* Ca2V2O7(100) [P-1]/GaAs(110) [F-43m], coincidence cell 3: ML-r2SCAN+rVV10 (remark: this method failed a lab check) work of separation 0.59 J/m²
* Ta0.65Ti0.18Ge0.17O2.33 glass: ML-r2SCAN+rVV10 (remark: a learned potential made the glass) formation energy -2.86 eV/atom
* Zr0.41Ti0.31Hf0.17Al0.11O1.94 glass: ML-r2SCAN with HSE06's shift (remark: a learned potential made the glass; this method failed a lab check) predicted Tauc gap 4.35 eV
* Ni2V3Mn2Ge6C4 (Cm), (11-1) slab: ML-r²SCAN work function 4.57 eV
* Ag2FeTlHfSe5 (P3): ML-r²SCAN mean electron effective mass 6.7 m_e
* GaIn4 (I4/m), (110) surface: ML-r²SCAN work function 4.01 eV
* HfGa3 on a BAs(001) substrate: ML-r2SCAN with HSE06 band edges (remark: this method failed a lab check) electron barrier 1.18 eV
* VTi4Si3 (I4/mcm): ML-revTPSS shear modulus 94 GPa
* ordered RuSe0.25S1.75 (R3), one ruthenium and one sulfur atom with their lattice sites swapped, charge: 0: ML-r²SCAN energy to exchange two nearby atoms 4.57 eV
* Fm-3m Au(110) on Pnma Mg2SiO4(010): ML-r2SCAN+rVV10 with HSE06 band edges (remark: this method failed a lab check) electron barrier 3.50 eV
* WCaNF5 (P2_1): ML-HSE static dielectric constant 6.34
* Ti3Ca4GeSi4O20 (P-1), (2-11) slab: ML-r²SCAN ionization energy 6.80 eV
* Ga26CO27 (Fm-3m), (100) slab: ML-r²SCAN surface energy 0.67 J/m2
* WNiGa (P3m1): ML-r²SCAN shear modulus 92 GPa
* a-Sr0.6La0.4O1.2 deposited on 1L-MoSe2: ML-r2SCAN with hybrid band edges (remark: a learned potential made the glass; this method failed a lab check) electron barrier 2.97 eV
* La5Si3 on CdSe(000-1): ML-r²SCAN interface energy -2.14 J/m²